Estimates for ideal, clean interfaces

C2/m CuAl(11-2) on C2/m TiO(20-1)
functional: ML-r²SCAN+rVV10
ideal work of separation (W$_{sep}$): 2.11 J/m²

VTc (100) on a Ba$_2$HfS$_4$ (001) substrate
functional: ML-r²SCAN+rVV10
remark: this method failed a lab check: work of separation
ideal work of separation (W$_{sep}$): 1.68 J/m²

YGe$_3$ (010) on a HfMo$_2$ (110) substrate
functional: ML-r²SCAN+rVV10
ideal work of separation (W$_{sep}$): 4.36 J/m²

Fm-3m HfO2(111) on Fm-3m PbF2(111)
functional: ML-r²SCAN+rVV10
ideal work of separation (W$_{sep}$): 1.06 J/m²

TiAl (110) on an Ag (111) substrate
functional: ML-r²SCAN+rVV10
ideal work of separation (W$_{sep}$): 2.39 J/m²

LaTe (100) on a BaPd (010) substrate
functional: ML-r²SCAN+rVV10
ideal work of separation (W$_{sep}$): 0.77 J/m²

Fm-3m ScAs(100) on I-42m Ag2ZnSnS4(001)
functional: ML-r²SCAN+rVV10
remark: this method failed a lab check: work of separation
ideal work of separation (W$_{sep}$): 1.05 J/m²

Na (110)/β-silicon nitride-structured Si$_3$N$_4$ (10$\bar{1}$0) stack
functional: ML-r²SCAN+rVV10
remark: this method failed its lab check
separation work: 1.21 J/m²